Estimated by a model fitted to DFT

[ML-predicted HSE06 hybrid DFT] monoclinic hafnium oxide, yttrium-for-hafnium substitution complexed with an interstitial cobalt atom: binding energy of the complex for Y_Hf (q = -1) + Co_i (q = +2) -> (Y_Hf-Co_i) (q = +1) (positive means attraction) = 0.66 eV